Surrogate-model predictions

* Co(10-10) (P6_3/mmc) on top of Rb2Te(110) (Fm-3m): surrogate r2SCAN+rVV10 (remark: this method failed a lab check: work of separation) ideal work of separation 0.8 J/m2
* Pm-3m LaCd(111) on P3121 GeO2(10-10): surrogate r2SCAN+rVV10 (remark: this method failed a lab check: work of separation) ideal work of separation 3.9 J/m2
* NiSb(10-10) (P6_3/mmc) on top of CuGaS2(110) (I-42d): surrogate r2SCAN+rVV10 (remark: this method failed a lab check: work of separation) ideal work of separation 0.9 J/m2
* TiSi2(001) (Fddd) on top of As2Se3(010) (P2_1/c): surrogate r2SCAN+rVV10 (remark: this method failed a lab check: work of separation) ideal work of separation 1.5 J/m2
* P4/mmm CoPt(001) on I4/mcm Nb5Ge3(211): surrogate r2SCAN+rVV10 ideal work of separation 4.5 J/m2
* ZnSiN2(010) (Pna2_1) on top of GeAsSe(001) (Pnna): surrogate r2SCAN+rVV10 ideal work of separation 0.6 J/m2
* P4/nmm Ta2Se(001) on Fd-3m MgIn2S4(100): surrogate r2SCAN+rVV10 (remark: this method failed a lab check: work of separation) ideal work of separation 0.3 J/m2
* CuAu(101)/TiO2(100) (rutile type) stack: surrogate r2SCAN+rVV10 (remark: this method failed a lab check: a work of adhesion's change between two substrates) ideal work of separation 0.7 J/m2
* P-6m2 TaN(10-10) on P63/mmc Hf2S(10-12): surrogate r2SCAN+rVV10 ideal work of separation 3.4 J/m2
* Au(100) (Fm-3m) on top of ThCl4(001) (I4_1/amd): surrogate r2SCAN+rVV10 (remark: this method failed a lab check: work of separation) ideal work of separation 0.4 J/m2
* P4/mbm Ta3B2(100) on I-42d CuInS2(101): surrogate r2SCAN+rVV10 (remark: this method failed a lab check: work of separation) ideal work of separation 2.8 J/m2
* CuAu(101)/rhombohedral perovskite-structured LaAlO3(11−20) stack: surrogate r2SCAN+rVV10 (remark: this method failed a lab check: a work of adhesion's change between two substrates) ideal work of separation 1.2 J/m2
* CuMnAs(001) (P4/nmm) on top of Ni2Si(001) (Pnma): surrogate r2SCAN+rVV10 ideal work of separation 3.6 J/m2
* YPtSb(110) (F-43m) on top of CdS(11-20) (P6_3mc): surrogate r2SCAN+rVV10 ideal work of separation 1.1 J/m2
* Im-3m Fe(100) on P63/mmc Ru(0001): surrogate r2SCAN+rVV10 ideal work of separation 4.8 J/m2
* VIr3(110) (Pm-3m) on top of YGe(001) (Cmcm): surrogate r2SCAN+rVV10 ideal work of separation 3.8 J/m2